Estimated by a model fitted to DFT

* wurtzite AlN, complex formed by a Zr substitutional on Al and a Ba substitutional on Al (Zr$_{\mathrm{Al}}$–Ba$_{\mathrm{Al}}$): estimated DFT-HSE06 binding energy (positive if they attract) (Ba_Al(-1) + Zr_Al(0) → Ba_Al–Zr_Al(-1)) 0.28 eV
* 3C-CSi, complex formed by a Pt substitutional on C and a B substitutional on Si (Pt$_{\mathrm{C}}$–B$_{\mathrm{Si}}$): surrogate DFT-HSE06 binding energy (positive if they attract) (B_Si(0) + Pt_C(+3) → B_Si–Pt_C(+3)) 3.34 eV